Values estimated by a neural network (not first-principles results).

Crystal	Space group	System	Method	Remark	Result
hexagonal ZnMnAs	P63/mmc, No. 194	(11-20)-oriented surface	ML-r²SCAN	-	surface energy per unit area 0.62 J m⁻²
In(101) on HfGeO4(001) (scheelite structure)	-	-	ML-r2SCAN+rVV10 with HSE06 band edges	-	electron injection barrier 1.41 eV
IrTi gate on a-SiO2	-	-	ML-r²SCAN	a learned potential made the glass	work per unit area to separate the interface without relaxation 2.03 J m⁻²
orthorhombic Y4SbAs3	Cmmm, No. 65	(010)-oriented surface	ML-r²SCAN	-	surface energy per unit area 0.69 J m⁻²
monoclinic MnI2·2H2O	C2/m, No. 12	-	ML-DD-r2SCANH with spin-orbit coupling	-	estimated electronic band gap 5.26 eV
monoclinic WCaO4	P2/c, No. 13	calcium vacancy (V_Ca) diffusion, ion charge: 2, path: the easiest	ML-r2SCAN on a learned potential's paths	-	activation barrier for hopping 1.46 eV
Bi2MgMnO6	I-4	-	ML-r2SCAN+U+rVV10	-	effective mass of holes 2.82 m_0
4H-SiC covered by a-Si0.7Bi0.3O1.35N0.34	-	-	ML-r2SCAN with hybrid band edges	a learned potential made the glass; this method failed a lab check	conduction band discontinuity (Si0.7Bi0.3O1.35N0.34 minus 4H-SiC) 0.93 eV
Sr3MgPt2AuIn2	P1	-	ML-r²SCAN	-	bulk modulus 55 GPa
a-InGeSe (atomic ratio In:Ge:Se = 24:31:45)	-	-	ML-r2SCAN+rVV10	a learned potential made the glass	mass density (ρ) 5.35 g/cm^3
rhombohedral CrTiLa6C4	R3m, No. 160	(11-20)-oriented surface	ML-r²SCAN	-	surface energy per unit area 0.83 J m⁻²
cubic NiMnSb (111) on top of corundum-type Mg4Nb2O9 (0001)	-	-	ML-r2SCAN+rVV10 with HSE06 band edges	this method failed a lab check	electron injection barrier 0.98 eV
monoclinic Au3SiBi5	P2/m, No. 10	(013)-oriented surface	ML-RPBE	-	CO adsorption energy using the revised PBE functional of Hammer, Hansen and Nørskov -0.25 eV
tetragonal CrFe	P4/mmm, No. 123	(110)-oriented surface	ML-r²SCAN	-	surface energy per unit area 2.52 J m⁻²
hexagonal Ti2ZrSiGe2	P-62m, No. 189	-	ML-r²SCAN	-	orientation-averaged linear expansion coefficient α(300 K) 8.8 10⁻⁶/K
orthorhombic La4Ca3O9	Cmmm, No. 65	-	ML-HSE	-	ΔHf -3.21 eV atom⁻¹
orthorhombic AlZnON	Pmn21, No. 31	-	ML-r²SCAN	-	bulk modulus 175 GPa
crystalline HfTaC2 gate on a-HfSiO4	-	-	ML-r²SCAN	a learned potential made the glass; this method failed a lab check	effective work function 4.17 eV
triclinic C26H16CuN4O4	P-1, No. 2	-	ML-r2SCAN+rVV10	without LO-TO splitting	highest optical phonon frequency at Γ 3334 cm⁻¹
orthorhombic MnNaKS2O7	Pmm2, No. 25	-	ML-HSE	-	clamped-ion dielectric permittivity ε(∞) 2.40
orthorhombic Mo14VTi	Cmmm, No. 65	(010)-oriented surface	ML-r²SCAN	-	surface energy per unit area 3.02 J m⁻²
K3U2PuSe6	C2/m	-	ML-r2SCAN+rVV10	-	estimated electronic band gap 0.06 eV
rhombohedral KPrO2 (10-14)/cubic RuGe (100) interface	-	-	ML-r2SCAN+rVV10 with HSE06 band edges	4f levels left out	ΔEv (KPrO2 relative to RuGe) -2.54 eV
tetragonal CaMoO4 (001)/trigonal Si3N4 (10-10) interface	-	-	ML-r2SCAN+rVV10 with HSE06 band edges	-	ΔEv (CaMoO4 relative to Si3N4) -2.78 eV